Estimated by a model fitted to DFT

With ML-estimated r2SCAN+rVV10, we obtain for P63/mmc Zr3Al3C5(0001) on P6/mmm BaAg5(10-10) a work of separation of 2 J/m².